Q: What does ML-r²SCAN+rVV10 give for bilayer PdBr3 (remark: this method failed a lab check)?
A: The ideal work of separation is 0.27 J/m².

Task: estimate the ML-r²SCAN+rVV10 result for KVBr2F4 (space group C2/m).
Answer: predicted band gap E_g 0.9 eV

Task: estimate the ML-r²SCAN+rVV10 result for trigonal GeMo3Se4S4 (space group P3m1) (remark: without LO-TO splitting).
Answer: ω_max(Γ) 447 cm⁻¹

Q: What does ML-r²SCAN+U give for rhombohedral NiPdB2O6 (space group R-3) (T/K = 300)?
A: The lattice thermal conductivity without isotope scattering is 28 W m-1 K-1.

Q: What does ML-r2SCAN give for the (100) surface of NaSb5O8 (space group P-1)?
A: The E_vac − E_VBM is 5.5 eV.

Task: estimate the ML-r²SCAN+D3 result for melt-quenched amorphous As30Ga24Ge22Te24 (remark: a learned potential made the glass).
Answer: predicted gap without tail states 1.3 eV

Task: estimate the ML-r2SCAN result for the a-SiO2/a-HfO2 heterostructure with a ternary oxide interlayer of 75 cation% Mo and 25 cation% Ce (remark: a learned potential made the glass; this method failed a lab check; the HfO2 is largely crystalline).
Answer: ΔV_th -0.40 V

Q: What does ML-r2SCAN give for a-ZrO2 with a crystalline Hf3WC4 metal gate, with 4.5 interfacial O atoms per nm² (remark: a learned potential made the glass)?
A: The unrelaxed W_sep is 4.0 J/m².

Q: What does ML-HSE06 on a learned potential's paths give for Na migration by the interstitial mechanism in NaCaBiWO6 (space group Pna21) (charge: 2, path: the easiest)?
A: The activation barrier for hopping is 0.3 eV.

Q: What does an ML model of the study of a defect (r²SCAN+rVV10, against HSE06's band edges) give for interstitial Ni in SbAs3Se6 (space group P21/m) (remark: further charges may be stable)?
A: The defect formation energy for a midgap Fermi level, minimized over the allowed atomic chemical potentials is 1.0 eV.

Q: What does ML-r²SCAN+rVV10 give for cubic AuTl3O6 (space group Ia-3)?
A: The formation energy is -0.6 eV/atom.

Task: estimate the ML-r²SCAN+rVV10 result for amorphous Y66Co34 oxide (remark: a learned potential made the glass).
Answer: density ρ 5.3 g cm⁻³

Task: estimate the ML-r2SCAN result for a dilute Mn dopant in cubic Ag (space group Fm-3m).
Answer: heat of solution ΔH_sol from the pure element 0.2 eV

Task: estimate the ML-r2SCAN result for a-Al2O3 with a Pb3Ir metal gate (remark: a learned potential made the glass; this method failed a lab check).
Answer: effective workfunction Φ_eff 4.1 eV

Q: What does ML-r2SCAN give for trigonal Be5ZnTe6 (space group P3m1)?
A: The compression modulus is 57 GPa.

Q: What does ML-r²SCAN+rVV10 give for monoclinic C6F8AuN3 (space group C2/m)?
A: The m_h is 4 m_e.